Calculated results with some random noise added

- monoclinic HfO2, Ta at a site normally held by Hf immediately neighbouring the C_O substitutional defect: approximate HSE06 binding energy (positive if they attract) (C_O(+1) + Ta_Hf(+1) → C_O–Ta_Hf(+2)) 0.53 eV
- monoclinic ZrO2, Al-on-Zr substitution and Al on the Zr sublattice side by side: approximate HSE06 binding energy (positive if they attract) (between neutral defects) 2 eV
- wurtzite GaN, complex of As substituting for N and Li in place of one Ga atom: approximate HSE06 (remark: As_N–Li_Ga can rearrange into a lower defect) binding energy (attraction positive) for As_N(0) + Li_Ga(-2) → As_N–Li_Ga(-2) 0.46 eV